Within ML-DFT-r2SCAN, the orthorhombic Cu2BaGe2O7 (011) surface (Pnma, #62) is found to have a predicted surface electronic gap of 0.81 eV.

Within ML-r2SCAN+rVV10, the orthorhombic ordered Ba0.5Ca0.5S (100) surface (Pmn21, #31) is found to have a predicted surface electronic gap of 2.36 eV.

The (11-20) surface of Rb2TiCl6 (P-3m1) was studied in ML-DFT-r2SCAN, where its predicted surface electronic gap equals 2.45 eV.

Within ML-r2SCAN+rVV10, the (101) surface of Rb2HgSnSe4 (I-42m) is found to have a predicted surface electronic gap of 1.59 eV.

the orthorhombic Mg2HgS3 (110) surface (Cmc21, #36) was studied in ML-r2SCAN+rVV10, where its predicted surface electronic gap equals 2.33 eV.

Within ML-DFT-r2SCAN, the (112) surface of Lu2CuP3O11 (Imm2) is found to have a predicted surface electronic gap of 1.37 eV.

the triclinic AsVF6 (110) surface (P-1, #2) was studied in ML-r2SCAN+U, where its predicted surface electronic gap equals 1.49 eV.

Within ML-r2SCAN+rVV10, the (10-11) surface of Sr3Se2S (P-3m1) is found to have a predicted surface electronic gap of 2.42 eV.

the monoclinic Ra3Si4P6 (010) surface (P21/m, #11) was studied in ML-DFT-r2SCAN, where its predicted surface electronic gap equals 0.67 eV.

Within ML-r2SCAN+rVV10, the (011) surface of C5H10N7CuO2 (P-1) is found to have a predicted surface electronic gap of 1.79 eV.

the orthorhombic FeAg2AsS4 (120) surface (Pmn21, #31) was studied in ML-DFT-r2SCAN, where its predicted surface electronic gap equals 0.55 eV.

Within ML-DFT-r2SCAN, a (011)-oriented surface of monoclinic lanthanum phosphate (LaPO4) (P21/c, #14) is found to have a predicted surface electronic gap of 5.03 eV.

A (0001)-oriented surface of rhombohedral copper germanate (CuGeO3) (R-3, #148) was studied in ML-r2SCAN+U, where its predicted surface electronic gap equals 1.61 eV.

Within ML-DFT-r2SCAN, the triclinic K2Se2O8 (010) surface (P-1, #2) is found to have a predicted surface electronic gap of 3.49 eV.

Within ML-DFT-r2SCAN, the orthorhombic SnCaS3 (100) surface (Pnma, #62) is found to have a predicted surface electronic gap of 0.92 eV.

Within ML-r2SCAN+rVV10, the (100) surface of MnSeO3 (Pmmn) is found to have a predicted surface electronic gap of 2.91 eV.

Within ML-DFT-r2SCAN, the (110) surface of FeP2 (Pnnm) is found to have a predicted surface electronic gap of 0.02 eV.

Within ML-r2SCAN+rVV10, the (110) surface of Ca3AsN (C2/m) is found to have a predicted surface electronic gap of 0.76 eV.

Within ML-DFT-r2SCAN, the (001) surface of SrMg5O6 (P-1) is found to have a predicted surface electronic gap of 3.42 eV.

Within ML-DFT-r2SCAN, the (100) surface of BaCu3Ti4O12 (I4mm) is found to have a predicted surface electronic gap of 0.76 eV.

the tetragonal FeGeN2 (110) surface (I-42d, #122) was studied in ML-DFT-r2SCAN, where its predicted surface electronic gap equals 0.57 eV.

the tetragonal NbSnBaN3 (112) surface (I4mm, #107) was studied in ML-DFT-r2SCAN, where its predicted surface electronic gap equals 0.85 eV.

A (001)-oriented surface of orthorhombic lanthana (La2O3) (Pbcn, #60) was studied in ML-DFT-r2SCAN, where its predicted surface electronic gap equals 3.69 eV.

the cubic Ca4B6O12S (110) surface (I-43m, #217) was studied in ML-DFT-r2SCAN, where its predicted surface electronic gap equals 4.21 eV.